Ca8Fe5Y3O20 (space group C2/m) | ML-r²SCAN+U shifted to the HSE06 gap | onset of direct absorption at 10 per μm: 4.38 eV
(10$\bar{1}$4) FeHf$_{4}$O$_{24}$P$_{6}$ surface (space group R$\bar{3}$, no. 148), from the bulk band edges | ML-r²SCAN | electron affinity: 3.25 eV